Task: estimate the ML-r2SCAN result for hexagonal Hf$_2$N$_2$O (P6$_3$/mmc).
Answer: hole mass (along c) 0.4 m_e

Q: What does ML-r2SCAN give for orthorhombic Sr$_{12}$In$_9$Po$_2$Pd$_9$ (Pmm2)?
A: The elastic constant (C66) is 23 GPa.

Q: What does ML-r2SCAN shifted to the HSE06 gap give for La3As2S7Cl (P42/mnm)?
A: The estimated onset above band gap is 0.39 eV.

Task: estimate the ML-r2SCAN result for rhombohedral Sr$_3$LaCu$_8$ (R3m).
Answer: absorption of a small sphere in water (400 to 700 nm) 25 μm²/μm³